Approximate values from a learned model for real and hypothetical materials (not calculations):

[ML-r2SCAN+rVV10 with HSE06 band edges] 1L BiOCl in contact with NbC (100) (remark: this method failed a lab check): φBn = -0.5 eV
[ML-r²SCAN] Sc6P5Se(10-1) slab (C2/m): workfunction = 3.8 eV